# Output of a DFT surrogate for materials that may not exist (not calculations)

ML-r²SCAN predicts that tetragonal Ba3Co4Cu2Sb6 (I-42m, no. 121) has an average linear thermal expansivity at T = 300 K of 15.7 ×10⁻⁶ K⁻¹.

ML-r²SCAN predicts that a neutral vacant Si site (Va_Si) in orthorhombic SiTi (Pnma, no. 62) (silicon chemical potential at its upper limit) has a ΔE_f of 2.77 eV.

ML-r²SCAN+rVV10 predicts that Si(111) on Ge2CN4(100) [Aea2] (remark: this method failed a lab check) has a work of separation of 2.04 J/m2.

ML-r²SCAN with HSE06 band edges predicts that a Cl atom occupying an O lattice site (Cl_O) in rhombohedral O2SrZn (R-3m, no. 166) (remark: further charges may be stable) has a transition level ε(+/0) measured from the VBM of 3.62 eV.